# Machine-learning estimates for materials that may not exist

monoclinic C$_{6}$H$_{14}$Mn$_{2}$N$_{2}$O$_{10}$V$_{2}$ (P2$_{1}$/c, no. 14) was studied in ML-r2SCAN+rVV10, where its effective mass of electrons equals 14.2 m_e. Within ML-r2SCAN+rVV10, B14H18Cl2N2 (Pmm2) is found to have an effective mass of electrons of 2.8 m_e. Within ML-r²SCAN, monoclinic Zn$_{2}$MnPb$_{2}$O$_{8}$ (C2/m, no. 12) is found to have an effective mass of electrons of 0.44 m_e. Within ML-r²SCAN, Ba2CaAl2O6 (R-3m) is found to have an effective mass of electrons of 0.48 m_e. Within ML-r2SCAN+U, ZnV3O7 (P-1) is found to have an effective mass of electrons of 6.1 m_e. triclinic NaGaAs (P-1, no. 2) was studied in ML-r2SCAN+rVV10, where its effective mass of electrons equals 0.237 m_e. monoclinic Sr$_{3}$Ga$_{2}$S$_{6}$ (C2/m, no. 12) was studied in ML-r²SCAN, where its effective mass of electrons equals 0.50 m_e. orthorhombic BaAg$_{2}$SnS$_{4}$ (I222, no. 23) was studied in ML-r2SCAN+rVV10, where its effective mass of electrons equals 0.29 m_e. Within ML-r2SCAN, without spin-orbit coupling, over all directions, monoclinic Al$_{5}$Ga$_{6}$Fe$_{3}$Mo$_{3}$N$_{18}$ (Pc, no. 7) is found to have an effective mass of electrons of 4.1 m_e. Within ML-r2SCAN+rVV10, Tc(CO)3(OH)·H2O (I-4) is found to have an effective mass of electrons of 4.7 m_e. Within ML-r2SCAN+rVV10, orthorhombic K$_{3}$TaTe$_{4}$ (Pnma, no. 62) is found to have an effective mass of electrons of 1.56 m_e. Within ML-r2SCAN+rVV10, tetragonal LiCuGa$_{2}$Te$_{4}$ (I-42m, no. 121) is found to have an effective mass of electrons of 0.150 m_e. Within ML-r2SCAN+rVV10, triclinic Si$_{5}$Bi$_{4}$Te$_{5}$O$_{26}$ (P-1, no. 2) is found to have an effective mass of electrons of 1.86 m_e. K4NaPu3O12 (C2/m) was studied in ML-r2SCAN+U, where its effective mass of electrons equals 3.9 m_e. monoclinic Sr$_{6}$Fe$_{3}$CoO$_{12}$ (Pm, no. 6) was studied in ML-r2SCAN+U, where its effective mass of electrons equals 15.8 m_e. Within ML-r²SCAN, Ti$_{8}$Rb$_{3}$KN$_{12}$ (P4$_{3}$32) is found to have an effective mass of electrons of 0.71 m_e.